Estimates, from a fitted model

For each compound: ML-estimated band gap [eV]; ML-estimated highest phonon frequency [cm-1]; ML-estimated indentation hardness [gigapascals]; ML-estimated elastic modulus [gigapascals]; ML-estimated formation enthalpy [eV/atom]
Pt0.95Ru0.05As2 = 0.56 288 10 227 -0.58
Sn2H6S = 4.15 2493 1.0 15.1 0.04
GaSb0.9As0.1 = 0.65 242 4.5 83 -0.23
GaAs0.49P0.51 = 2.00 365 8.0 124 -0.46
Cs2AgBi0.4Sb0.6Br6 = 2.14 189 0.75 23.1 -1.23
ordered Zn0.5Cd1.5SBr2 = 2.98 329 0.8 32.2 -0.99
GdCu4P12 = 0.91 484 7.2 134 -0.38
LiO3Cl = 8.09 997 1.6 38.6 -0.78